At the ML-r2SCAN with HSE06 band edges level, Ti3Pd5 on Ga2AsSb(110) (remark: this method failed a lab check) shows a φ_Bn of 0.08 eV.

At the ML-r2SCAN with HSE06 band edges level, InAlP2(110) contacted by ReO3 (remark: this method failed a lab check) shows a φ_Bn of 1.60 eV.

According to ML-r2SCAN with HSE06 band edges, Si(110) contacted by IrSn, with B segregated at the interface (remark: this method failed a lab check) has a φ_Bn of 0.78 eV.

At the ML-r2SCAN with HSE06 band edges level, c-BN(110) contacted by TiAl (remark: this method failed a lab check) shows a φ_Bn of 3.23 eV.